Estimates from a network trained on simulations for possibly hypothetical materials (not calculations).

ML-r2SCAN run on manganese nickel antimonide (Mn4Ni15Sb) (space group P4/mmm, tetragonal) finished: formation energy from the elements = -0.17 eV per atom
ML-r2SCAN run on Cu4 Nb1 Ti2 Y1 Zn7 (space group P-62m, hexagonal) finished: formation energy from the elements = -0.18 eV per atom